Formula & Method & Remark & Interfacial work of separation [J m⁻²] \\
\hline
bilayer NbFe2Te2 & ML-r2SCAN+rVV10 & this method failed a lab check & 0.37 \\